Approximate values: calculated results with some random noise added.

Checked the approximate HSE06 pair binding energy for n-type limit, EF = Ec (> 0 is attractive) for the chlorine-chlorine pair (ClTe–ClTe) in cubic cadmium telluride (remark: the host may rearrange around Cl_Te–Cl_Te(0)) and got -0.42 eV.
Our approximate HSE06 estimate of the pair binding energy for EF = Ev + Eg/2 (> 0 is attractive) for a vacancy of Si next to interstitial Li in α-quartz SiO2 (P3221) (remark: the host may rearrange around v_Si–Li_i(-1)) is about 3.48 eV.
Method: approximate r²SCAN; property: pair binding energy for N_O[-1] + Li_i[+1] -> (N_O-Li_i)[0] (> 0 is attractive); structure: the nitrogen-lithium pair (N_O–Li_i) in beta-gallium(III) oxide; value: about 1.01 eV.
The approximate PBE0 data give the pair binding energy for Zr_Sc[+1] + Zr_Sc[+1] -> (Zr_Sc-Zr_Sc)[+2] (> 0 is attractive) for the zirconium-zirconium pair (ZrSc–ZrSc) in bixbyite scandia as -0.5 eV.
Our approximate HSE06 estimate of the pair binding energy for N_B[0] + V_B[-2] -> (N_B-V_B)[-2] (> 0 is attractive) for the nitrogen-vacancy pair (NB–VB) in h-boron nitride (remark: v_B can rearrange into a lower defect) is about 1.07 eV.
Modelling the aluminum-niobium pair (AlTi–NbTi) in anatase (titania) (remark: the host may rearrange around Al_Ti–Nb_Ti(+2); the host may rearrange around Al_Ti(+1)) with approximate HSE06, one finds that the pair binding energy for Fermi level at the host's own trapped hole's level (> 0 is attractive) is -0.3 eV.
Applied to the tin-potassium pair (Sn_Si–K_i) in α-quartz silicon dioxide (remark: the host may rearrange around Sn_Si–K_i(-1); the host may rearrange around K_i(-1)), approximate r²SCAN gives the pair binding energy for Sn_Si[0] + K_i[-1] -> (Sn_Si-K_i)[-1] (> 0 is attractive) as about 4.72 eV.
Q: What is the approximate HSE06 pair binding energy for EF = Ev + Eg/2 (> 0 is attractive) for the lanthanum-yttrium pair (LaAl–YAl) in α-aluminum oxide? A: 0.0 eV.
The entry for the zirconium-oxygen pair (Zr_Hf–O_i) in o-hafnia (No. 29) records the approximate r²SCAN pair binding energy for Zr_Hf[0] + O_i[-2] -> (Zr_Hf-O_i)[-2] (> 0 is attractive) as about -0.14 eV.
The approximate r²SCAN prediction for the pair binding energy for O_Se[0] + Re_W[-1] -> (O_Se-Re_W)[-1] (> 0 is attractive) of O on Se's site next to Re on W's site in 2H-WSe2 (P63/mmc) (remark: the donor level of Re_W is probably too deep) is about -0.41 eV.
Note on B on Ge's site next to interstitial H in zinc-blende SiGe (F-43m, an ordered alloy): pair binding energy for EF = Ev + Eg/2 (> 0 is attractive) with approximate HSE06 is about 0.85 eV.
Here the pair binding energy for V_Zr[-4] + H_i[+1] -> (V_Zr-H_i)[-3] (> 0 is attractive) for a vacancy of Zr next to interstitial H in monoclinic ZrO2 (P21/c) (remark: v_Zr can rearrange into a lower defect) is given by approximate PBE0 as about 2.21 eV.
Approximate HSE06 puts the pair binding energy for Ti_Al[0] + H_i[-1] -> (Ti_Al-H_i)[-1] (> 0 is attractive) for the titanium-hydrogen pair (Ti_Al–H_i) in corundum (aluminum oxide) at 1.19 eV.
The predicted pair binding energy for EF = Ev + Eg/2 (> 0 is attractive) for the beryllium-sulfur pair (BeGa–SN) in wurtzite gallium(III) nitride (No. 186), using approximate HSE06, is about 0.94 eV.
Within approximate r²SCAN, the pair binding energy for Mg_C[-1] + S_C[+2] -> (Mg_C-S_C)[+1] (> 0 is attractive) for the magnesium-sulfur pair (MgC–SC) in cubic diamond (carbon) comes to 4.2 eV.
